Learned estimates of DFT results for real and hypothetical materials (not calculations):

Task: estimate the ML-r²SCAN shifted to the HSE06 gap result for CaSO3 (calcium sulfite) in #6.
Answer: birefringence at 589 nm 0.095

Q: What does ML-r2SCAN meta-GGA give for CrIr9Al2 in #123?
A: The spin polarisation at Fermi level is 18 %.